These calculated values have been blurred a little, so none is exact

Calculations on Mo_Co bound to a nearest-neighbour Co vacancy in Co in P63/mmc (hcp) with approximate r2SCAN yield a hopping barrier for long-range diffusion (in all three dimensions) of 0.57 eV. With approximate r2SCAN, we obtain for interstitial Ru diffusion in InGaAs2 in P-4m2 (ordered zinc-blende, charge +1, unpaired electrons: 1) (remark: The search reached its limit of time before it had tried every likely hop, so a lower path is likelier than usual) a hopping barrier for long-range diffusion (within the (0 0 1) plane) of 0.41 eV. Calculations on the -1 state of the interstitial Br atom in Al2O3 (θ-phase) with approximate HSE06 (remark: In r2SCAN a form with the displaced host atom further from the guest, or the host further rearranged, lies up to 0.5 eV below the lowest compact form) yield a migration barrier (along [0 1 0]) of 1.16 eV. With approximate HSE06, we obtain for Ti interstitial with charge +4 in InGaZnO4 (ordered crystalline) (remark: In r2SCAN a form with the displaced host atom further from the guest, or the host further rearranged, lies up to 0.9 eV below the lowest compact form) a migration barrier (along [0 1 0]) of 0.96 eV. Calculations on interstitial Ru with charge +2 in rhombohedral LiTaO3 with approximate r2SCAN yield an energy barrier for diffusion (excluding formation) (in all three dimensions) of 2.91 eV. With approximate r2SCAN, we obtain for migration of interstitial zinc in CaF2 in Fm-3m (fluorite-type, charge +2) a migration barrier (in all three dimensions) of 2.22 eV. With approximate HSE06, we obtain for interstitial Mo with charge +2 in hafnon, HfSiO4 (unpaired electrons: 2) a migration barrier (along [0 0 1]) of 1.28 eV. With approximate r2SCAN, we obtain for Ru migration by the interstitial mechanism in YOF in R-3m (rhombohedral, charge +1, unpaired electrons: 1) (remark: The lowest form's or the saddle's largest moves, in the smaller cell and then in HSE06, add up to over 0.8 Å, so HSE06's value is less sure) a rate-limiting migration barrier (within the (0 0 1) plane) of 3.85 eV. With approximate r2SCAN, we obtain for substitutional Zn on the Ga sublattice diffusing with a Ga vacancy in the -4 charge state in zinc-blende GaP (remark: The guest and the vacancy have formal charges of one sign, so they may repel, and be kept together only by the definition) a hopping barrier for long-range diffusion (in all three dimensions) of 2.38 eV. With approximate r2SCAN, we obtain for diffusing H interstitials, q = +1 in bulk 2H-WSe2 a migration barrier (within the (0 0 1) plane) of 1.65 eV. Calculations on diffusing Li interstitials carrying total charge +1 in HfO2 in Pca21 (polar orthorhombic) with approximate r2SCAN yield an activation energy for migration (along [0 0 1]) of 0.86 eV. Calculations on migration of interstitial manganese in Ge in Fd-3m (diamond-cubic, charge +2, unpaired electrons: 5) with approximate HSE06 yield a hopping barrier for long-range diffusion (in all three dimensions) of 0.12 eV. Calculations on Ag atom at an interstitial site with charge +1 in GeO2 in P42/mnm (rutile) with approximate HSE06 yield a migration barrier (along [0 0 1]) of 0.38 eV. Calculations on the +3 state of mobile interstitial Cr in Y3Al5O12 in Ia-3d (garnet, unpaired electrons: 3) with approximate r2SCAN yield a hopping barrier for long-range diffusion (in all three dimensions) of 1.4 eV. With approximate r2SCAN, we obtain for tantalum migration by the interstitial mechanism in Y2O3 in Ia-3 (bixbyite, charge +2, unpaired electrons: 3) (remark: If the spin changes on the way, to 1 unpaired electrons, the barrier in r2SCAN could be as low as 2.12 eV; If the spin changes on the way, to 1 unpaired electrons, the barrier in HSE06 could be as low as 2.26 eV) a migration enthalpy (in all three dimensions) of 2.44 eV. With approximate r2SCAN, we obtain for diffusing La interstitials carrying total charge +3 in Cu2O in Pn-3m (cuprite) (remark: The lowest form's or the saddle's largest moves, in the smaller cell and then in HSE06, add up to over 0.8 Å, so HSE06's value is less sure) a migration energy (in all three dimensions) of 0.16 eV. With approximate HSE06, we obtain for the Cr interstitial with charge 0 in SiC (4H) (remark: At the highest saddle the closed shell isn't the lowest electronic state; If the spin changes on the way, to 2 unpaired electrons, the barrier in r2SCAN in the smaller cell could be as low as 3.01 eV; If the spin changes on the way, to 4 unpaired electrons, the barrier in r2SCAN could be as low as 2.60 eV; If the spin changes on the way, to 4 unpaired electrons, the barrier in HSE06 could be as low as 2.50 eV) a long-range migration barrier (within the (0 0 1) plane) of 3.22 eV. With approximate HSE06, we obtain for the 0 state of Ti_Zn + V_Zn complex in ZnO in P63mc (wurtzite) a rate-limiting migration barrier (within the (0 0 1) plane) of 1.52 eV. Calculations on the +1 state of interstitial Mo atoms in CdTe (zinc-blende, unpaired electrons: 5) with approximate r2SCAN yield a diffusion barrier (in all three dimensions) of 0.06 eV. With approximate HSE06, we obtain for the interstitial Ti atom in the +2 charge state in orthorhombic Si2N2O (unpaired electrons: 2) a kinetic barrier to long-range diffusion (along [0 0 1]) of 0.65 eV. Calculations on La_In with a neighbouring V_In, q = -3 in bixbyite In2O3 with approximate r2SCAN yield a rate-limiting migration barrier (in all three dimensions) of 2.9 eV. With approximate r2SCAN, we obtain for Sb migration by the interstitial mechanism in AlN in P63mc (wurtzite, charge -1) (remark: r2SCAN's barrier changed by +0.52 eV from the smaller supercell to the larger, so it may not be converged in the cell's size) a migration barrier (within the (0 0 1) plane) of 2.21 eV. Calculations on the interstitial N atom [0] in zinc-blende AlAs (unpaired electrons: 1) with approximate HSE06 yield a migration barrier (in all three dimensions) of 1.75 eV. With approximate HSE06, we obtain for In_Si with a neighbouring V_Si with charge 0 in silicon (unpaired electrons: 1) a long-range migration barrier (in all three dimensions) of 2.27 eV.